ML estimates for materials that may not exist (not first-principles results)

When BaLa14Mg in P4/mmm is calculated with ML-r²SCAN, the average sound velocity is 1.73 km/s.
When Ag5(VO4)Te in P4/nmm is calculated with ML-r2SCAN shifted to the HSE06 gap, the direct optical absorption onset E_onset at 10 μm⁻¹ is 2.36 eV.
We ran ML-HSE06 on selenium incorporated on the bromine sublattice (SeBr) in ordered MgBr0.5Cl1.5 in R-3m, #166 (remark: further charges may be stable) and found that its charge-state transition level (+/0) under the CBM is 5.27 eV.
When Pa3Cu3Sb4Te14As2O7 in P-1, #2 is calculated with ML-r²SCAN, the energy offset between the first and second valence bands is 0.058 eV.